Surrogate-model predictions

| crystal | symmetry | case | theory | long-range migration barrier [eV] |
|---|---|---|---|---|
| SiC | F-43m | W_i(+3), 3C | ML-r2SCAN | 2.26 |